Estimates for ideal, clean interfaces

Calculations on P63/mcm Y5Si3(10-10) on Pbam Ca2SnO4(010) with ML-predicted r2SCAN+rVV10 (remark: this method failed a lab check: work of separation) yield an ideal work of separation (W_sep) of 3.66 J m-2.
With ML-predicted r2SCAN+rVV10, we obtain for P-31c Ti3O(0001) on R-3 BaSnF6(11-20) (remark: this method failed a lab check: work of separation) an ideal work of separation (W_sep) of 3.74 J m-2.
With ML-predicted r2SCAN+rVV10, we obtain for P4/mmm FePd(001) on P212121 As2O5(100) (remark: this method failed a lab check: work of separation) an ideal work of separation (W_sep) of 3.32 J m-2.
With ML-predicted r2SCAN+rVV10, we obtain for P6/mmm YB2(11-20) on P63/mmc V2AlC(0001) an ideal work of separation (W_sep) of 3.65 J m-2.
Calculations on P-62m TaN(11-20) on Pmc21 ScAlN2(110) [wurtzite (10-10)] with ML-predicted r2SCAN+rVV10 (remark: this method failed a lab check: work of separation) yield an ideal work of separation (W_sep) of 1.79 J m-2.
With ML-predicted r2SCAN+rVV10, we obtain for Pm-3m FeCo(110) on I4/mcm Co2B(101) an ideal work of separation (W_sep) of 4.21 J m-2.
Calculations on Pm-3m BaSnO3(110) on Fd-3m ZnRh2O4(100) with ML-predicted r2SCAN+rVV10 yield an ideal work of separation (W_sep) of 1.54 J m-2.
With ML-predicted r2SCAN+rVV10, we obtain for I-42d CdSnP2(100) on Pm-3m SrZrO3(100) an ideal work of separation (W_sep) of 0.6 J m-2.
Calculations on Im-3m Ta(110) on P4mm BaTiO3(210) with ML-predicted r2SCAN+rVV10 (remark: this method failed a lab check: work of separation) yield an ideal work of separation (W_sep) of 2.35 J m-2.
With ML-predicted r2SCAN+rVV10, we obtain for I4/mmm TaNi2(110) on Cmcm Nb2B3(010) an ideal work of separation (W_sep) of 4.4 J m-2.
With ML-predicted r2SCAN+rVV10, we obtain for P63/mmc Ru(0001) on I4/mmm Ba2ZnN2(110) (remark: this method failed a lab check: work of separation) an ideal work of separation (W_sep) of 2.2 J m-2.
With ML-predicted r2SCAN+rVV10, we obtain for Im-3m Nb(100) on Pnma Pt2Ge3(201) an ideal work of separation (W_sep) of 4.21 J m-2.